Properties predicted by machine learning for known or invented materials (not first-principles results):

formula  theory  shortest nearest-neighbor distance across the interface [Å]
Mg2Si(110)/NaMgAs(001)  ML-r²SCAN+rVV10  2.74
Ti8C5(0001)/CoSi(100), fit 3  ML-r²SCAN+rVV10  2.30